Surrogate-model predictions

## film of Rh (001) on rutile-structured OsO₂ (110)
surrogate r2SCAN+rVV10 results
remark: this method has passed no lab check, and failed one on pairs that react
work of separation: 2.64 J/m²

## tetragonal Ta₅Si₃ (101)/hexagonal SrAg₅ (112̄1) interface
surrogate r2SCAN+rVV10 results
work of separation: 2.74 J/m²

## film of Cr (110) on rutile-structured RuO₂ (101)
surrogate r2SCAN+rVV10 results
remark: this method has passed no lab check, and failed one on pairs that react
work of separation: 4.46 J/m²

## film of Cd (0001) on CuAl2-structured Ta₂Si (101)
surrogate r2SCAN+rVV10 results
remark: this method has passed no lab check, and failed one on pairs that react
work of separation: 2.06 J/m²